{"compound": "Ca3In2As4", "space_group": "C2/c", "system": "In on As's site", "method": "ML-DD-RSH-CAM", "remark": "further charges may be stable", "transition level above valence band (+1/0) [eV]": 0.2}
{"compound": "Mg9NiPd9Sb8Bi", "space_group": "P31m, trigonal", "system": "(10-11)-oriented surface", "method": "ML-r²SCAN", "surface energy [J/m²]": 0.9}
{"compound": "Ac8Pr4Mg3N15", "space_group": "P3", "system": "neutral N vacancy, N-rich", "method": "ML-r²SCAN", "formation energy [eV]": -0.5}
{"compound": "K2TeI6", "space_group": "P2_1/c, monoclinic", "system": "H interstitial defect (H_i)", "method": "ML-DD-RSH-CAM", "remark": "further charges may be stable", "transition level above valence band (+1/0) [eV]": 1.5}
{"compound": "Mg3Ti3V2O12", "space_group": "C2/c", "method": "ML-r2SCAN+U", "bulk modulus [GPa]": 165}
{"compound": "RbAu(110) (Pm-3m)/NbO2(100) (I4_1/a)", "method": "ML-r2SCAN+rVV10", "remark": "this method failed a lab check", "work of separation [J/m²]": 0.8}
{"compound": "Pnma P2O5(100) on Pbam Bi2Al4O9(100)", "method": "ML-r2SCAN+rVV10 with HSE06 band edges", "valence offset (film less substrate) [eV]": -5.3}
{"compound": "K2Te(110) (Fm-3m)/SiGe(110) (F-43m)", "method": "ML-r2SCAN+rVV10", "remark": "this method failed a lab check", "work of separation [J/m²]": 0.7}
{"compound": "Zr2Mn5Ge3", "space_group": "Pmm2", "method": "ML-r²SCAN", "predicted band gap [eV]": 0.0}
{"compound": "VCu3S2Se2", "space_group": "Cmm2, orthorhombic", "system": "(001)-oriented surface", "method": "ML-r2SCAN+rVV10", "surface energy [J/m²]": 0.6}
{"compound": "amorphous Pb38Te35Ba27 oxide", "method": "ML-r2SCAN with HSE06's shift", "remark": "a learned potential made the glass; this method failed a lab check", "predicted Tauc gap [eV]": 3.2}
{"compound": "NiAl(110)/SnO(001) (litharge structure) stack", "method": "ML-r2SCAN+rVV10", "remark": "this method failed a lab check", "work of separation [J/m²]": 1.0}
{"compound": "HfNbAl4", "space_group": "Pm", "method": "ML-r²SCAN", "formation energy [eV per atom]": -0.4}
{"compound": "amorphous Si84Zr10La6 oxide", "method": "ML-r2SCAN+rVV10", "remark": "a learned potential made the glass", "density [g/cm³]": 2.7}
{"compound": "Sb3Y4", "space_group": "R-3m", "system": "(10-17) surface", "method": "ML-DFT-LDA", "work function [eV]": 3.6}
{"compound": "β-(AlxGa1−x)2O3 (x = 0.25)/β-Al0.5In0.25Ga1.25O3 heterojunction on a (−201) β-In0.25Ga1.75O3 substrate", "method": "an ML model of a dielectric-dependent hybrid with spin–orbit coupling", "remark": "this method failed a lab check", "hole barrier from the first layer into the second [eV]": -0.1}